{"formula": "gallium sesquisulfide", "sg": "Imm2", "case": "Cu_Ga", "xc": "ML-HSE06", "remark": "further charges may be stable", "acceptor ionization energy (0/-1) [eV]": 0.49}
{"formula": "silver tellurite", "sg": "P21/c", "case": "B_O", "xc": "ML-r2SCAN with HSE06 band edges", "remark": "further charges may be stable", "acceptor ionization energy (0/-1) [eV]": 1.92}
{"formula": "cadmium sulphide", "sg": "F-43m", "case": "N_S", "xc": "ML-HSE06", "remark": "further charges may be stable", "acceptor ionization energy (0/-1) [eV]": 0.66}
{"formula": "In2GeTe4", "sg": "Pnma", "case": "In on Ge's site", "xc": "ML-HSE06", "remark": "further charges may be stable", "acceptor ionization energy (0/-1) [eV]": 0.34}
{"formula": "BaW2TeO9", "sg": "P21", "case": "La_Ba", "xc": "ML-r2SCAN with HSE06 band edges", "remark": "further charges may be stable", "acceptor ionization energy (0/-1) [eV]": 4.18}
{"formula": "Ba5Si2N6", "sg": "P212121", "case": "K_Ba", "xc": "ML-r2SCAN with HSE06 band edges", "remark": "further charges may be stable", "acceptor ionization energy (0/-1) [eV]": 0.57}
{"formula": "KLiCdH4", "sg": "P21/m", "case": "Li vacancy", "xc": "ML-r2SCAN with HSE06 band edges", "remark": "further charges may be stable", "acceptor ionization energy (0/-1) [eV]": 1.59}
{"formula": "GaAs2", "sg": "P43212", "case": "C_As", "xc": "ML-HSE06", "remark": "further charges may be stable", "acceptor ionization energy (0/-1) [eV]": 0.13}
{"formula": "BaBi2S4", "sg": "Fddd", "case": "O_Bi", "xc": "ML-r2SCAN+rVV10 with HSE06 band edges", "remark": "further charges may be stable", "acceptor ionization energy (0/-1) [eV]": 0.81}
{"formula": "CaAl4Se7", "sg": "Pmn21", "case": "Se vacancy", "xc": "ML-r2SCAN with HSE06 band edges", "remark": "further charges may be stable", "acceptor ionization energy (0/-1) [eV]": 2.96}
{"formula": "CdMgTe2", "sg": "I-42d", "case": "Te_Cd", "xc": "ML-DD-RSH-CAM", "remark": "further charges may be stable", "acceptor ionization energy (0/-1) [eV]": 2.00}
{"formula": "In3GaO6", "sg": "R-3", "case": "N_O", "xc": "ML-HSE06", "remark": "further charges may be stable", "acceptor ionization energy (0/-1) [eV]": 1.94}
{"formula": "Cu2BeSiSe4", "sg": "I-42m", "case": "Al on Si's site", "xc": "ML-HSE06", "remark": "further charges may be stable", "acceptor ionization energy (0/-1) [eV]": 0.07}
{"formula": "Li4ScMnSi2O12", "sg": "P-1", "case": "Li_Si", "xc": "ML-r2SCAN with HSE06 band edges", "remark": "further charges may be stable", "acceptor ionization energy (0/-1) [eV]": 1.43}
{"formula": "HfSe2", "sg": "P-3m1", "case": "Ta on Hf's site", "xc": "ML-r2SCAN+rVV10 with HSE06 band edges", "remark": "further charges may be stable", "acceptor ionization energy (0/-1) [eV]": 1.07}
{"formula": "CaMg2Bi2", "sg": "P-3m1", "case": "N_Bi", "xc": "ML-r2SCAN+rVV10 with HSE06 band edges", "remark": "further charges may be stable", "acceptor ionization energy (0/-1) [eV]": 0.96}
{"formula": "calcium molybdate", "sg": "P2/c", "case": "In_Ca", "xc": "ML-HSE06", "remark": "further charges may be stable", "acceptor ionization energy (0/-1) [eV]": 3.98}
{"formula": "Sr4SiTeSe", "sg": "Pnma", "case": "V_Se", "xc": "ML-r2SCAN+rVV10 with HSE06 band edges", "remark": "further charges may be stable", "acceptor ionization energy (0/-1) [eV]": 1.26}
{"formula": "MgHgCd2S4", "sg": "I-42m", "case": "Li_Hg", "xc": "ML-r2SCAN+rVV10 with HSE06 band edges", "remark": "further charges may be stable", "acceptor ionization energy (0/-1) [eV]": 0.32}
{"formula": "Zn3TeS2", "sg": "Cc", "case": "Cl_Te", "xc": "ML-r2SCAN with HSE06 band edges", "remark": "further charges may be stable", "acceptor ionization energy (0/-1) [eV]": 2.42}
{"formula": "CaBi2O4", "sg": "C2/c", "case": "N_O", "xc": "ML-r2SCAN with HSE06 band edges", "remark": "further charges may be stable", "acceptor ionization energy (0/-1) [eV]": 1.62}
{"formula": "BeSn4O6F6", "sg": "P-1", "case": "Na_Sn", "xc": "ML-r2SCAN", "remark": "further charges may be stable", "acceptor ionization energy (0/-1) [eV]": 1.62}
{"formula": "Cd3Se2S", "sg": "Cc", "case": "Li_Cd", "xc": "ML-HSE06", "remark": "further charges may be stable", "acceptor ionization energy (0/-1) [eV]": 0.07}
{"formula": "C8H12Cl2O4", "sg": "P21/c", "case": "V_O", "xc": "ML-DD-RSH-CAM", "remark": "further charges may be stable", "acceptor ionization energy (0/-1) [eV]": 6.71}